Surrogate-model predictions

When the Ca_Sn-Cl_O pair in rutile SnO2 is calculated with surrogate HSE06 (remark: shallow levels aren't counted), the 0/-1 transition level relative to the CBM (downward) is 1.71 eV.

We ran ML-HSE06 on a complex of F at an O site and substitutional Te on the O sublattice in cubic Sc2O3 and found that its binding energy (attraction positive) for F_O(+1) + Te_O(+2) → F_O–Te_O(+3) is -0.06 eV.

When Sb on C's site next to interstitial Ni in diamond (C) is calculated with ML-estimated HSE06, the association energy for Sb_C(+1) + Ni_i(+1) → Sb_C–Ni_i(+2) is -1.1 eV.

When Mg substituting for Si next to N replacing a Si atom in 4H-SiC [P63mc] is calculated with ML-HSE06 (remark: shallow levels aren't counted), the transition level above valence band (0/-1) is 0.83 eV.

When Cd on In's site next to Zn on In's site in bixbyite In2O3 [Ia-3] is calculated with ML-predicted HSE06 (remark: shallow levels aren't counted), the location of ε(-1/-2) above the valence band edge is 1.46 eV.

When the Y interstitial in charge state +3 in monoclinic ZrO2 is calculated with estimated r2SCAN, the long-range migration barrier is 2.05 eV.

When substitutional Mo on the Al site adjacent to Y at a site normally held by Al in sapphire (Al2O3) is calculated with estimated HSE06, the binding energy (positive if they attract) (Mo_Al(-2) + Y_Al(0) → Mo_Al–Y_Al(-2)) is 0.59 eV.

When Nb on Si's site next to P on N's site in β-Si3N4 [P63/m] is calculated with ML-HSE06 (remark: shallow levels aren't counted), the +1/0 transition level relative to the CBM (downward) is 2.7 eV.

When the Ba-on-Hf substitution directly beside Sb on the Hf sublattice in HfSiO4 [I41/amd] is calculated with ML-estimated HSE06 (remark: shallow levels aren't counted), the thermodynamic charge transition level (-1/-3) from the valence band is 4.89 eV.

We ran ML-estimated HSE06 on Se occupying one O site paired with C occupying one Si site at nearest-neighbour distance in quartz (SiO2) [P3221] (remark: shallow levels aren't counted) and found that its location of ε(+1/0) above the valence band edge is 1.94 eV.

We ran ML-predicted HSE06 on the 1NN complex of the In_Hf substitutional defect with Lu on the Zr sublattice in Hf0.5Zr0.5O2 in hafnia's polar orthorhombic form, with Hf and Zr in alternate (001) planes and found that its defect-pair binding energy for In_Hf(-1) + Lu_Zr(-1) → In_Hf–Lu_Zr(-2) is -0.13 eV.

When Sr on the Ga sublattice in the first coordination shell of Zn substituting for Ga in wurtzite GaN is calculated with ML-HSE06, the binding energy with pair and constituents neutral is 0.72 eV.